{"compound": "HfTi3N4", "space_group": "P-6m2", "method": "ML-DFT-r2SCAN", "spectral width of the hyperbolic regime [eV]": 0.000}
{"compound": "Ba4Zn3Bi4Se6S7", "space_group": "R-3m", "method": "ML-r²SCAN and r²SCAN+rVV10", "clamped-ion polarisability [Å³ per formula unit]": 85}
{"compound": "ScRh3Cu2", "space_group": "P6/mmm", "method": "ML-DFT-r2SCAN", "energy of cohesion [eV per atom]": 4.94}
{"compound": "Sc3Ti2Ni3", "space_group": "Immm", "method": "ML-DFT-r2SCAN", "imaginary part of the dielectric constant due to interband transitions at 3 eV": 13.0}
{"compound": "Hf6IrCu5", "space_group": "Cmmm", "method": "ML-DFT-r2SCAN", "C11 [GPa]": 219}
{"compound": "ZnRh6Pd", "space_group": "P4/mmm", "method": "ML-DFT-r2SCAN", "small-sphere absorption in water over the 700–1350 nm range [μm²/μm³]": 1.68}
{"compound": "TlAg6Ga2", "space_group": "P4/mmm", "method": "ML-DFT-r2SCAN", "imaginary part of the dielectric constant due to interband transitions at 1.25 eV": 29.9}
{"compound": "Al5Ag4Pd21Rh7", "space_group": "P-1", "method": "ML-DFT-r2SCAN", "cohesive energy per atom with spin-orbit coupling (SOC) [eV per atom]": 4.45}
{"compound": "Cr2MnC", "space_group": "C2", "method": "ML-DFT-r2SCAN", "spin polarization of the current [%]": -7}
{"compound": "In3Se", "space_group": "R-3m", "method": "ML-r²SCAN+rVV10", "C44 [GPa]": 23.9}
{"compound": "K3RbTe12Ir6Rh2", "space_group": "P2_1/c", "method": "ML-r²SCAN+rVV10", "m*_DOS (electrons) [m_e]": 1.18}
{"compound": "HfTiAg2", "space_group": "P4mm", "method": "ML-DFT-r2SCAN", "RMS Fermi velocity [×10⁵ m/s]": 4.33}
{"compound": "C11H9BrSe4S", "space_group": "Pc", "method": "ML-r²SCAN+rVV10 shifted to the HSE06 gap", "estimated blueshift of the absorption onset from the bandgap [eV]": 0.081}
{"compound": "Sc16In4Fe3Ni", "space_group": "P4/mmm", "method": "ML-DFT-r2SCAN", "ratio of bulk to shear moduli (K/G)": 1.61}
{"compound": "GdGa3B2O9", "space_group": "C2/m", "method": "ML-r²SCAN with spin–orbit coupling", "spin-splitting coefficient α for conduction electrons [eV Å]": 0.0000}
{"compound": "Y4Zr3O12 (10-2) surface", "space_group": "P1", "system": "from the bulk band edges", "method": "ML-DFT-HSE06", "E_vac − E_CBM [eV]": 1.01}